Sc₃CuGa₅ [No. 189] / ML-r²SCAN / stiffness coefficient c12: 66 GPa